Estimates, from a fitted model

Columns: ML-estimated volume per atom [Å³]; ML-estimated thermal conductivity λ [W/(m K)]; ML-estimated ΔH_f [eV per atom]
Zn5Tm is 17.1 37.3 -0.34
CrBiSr2AsO3 is 18.5 1.63 -2.09
Sr2Y2Sb4Zn is 30 1.08 -1.07
Sr3Fe2P4O16 is 12.8 2.89 -2.76
V5Cs3O14 is 17.5 1.54 -2.43
K2V2C2O13ClH7 is 12.1 1.35 -1.62
Ta3KBa4O12 [#186] is 15.1 1.57 -3.23
TaBaSe3 is 26 2.76 -1.48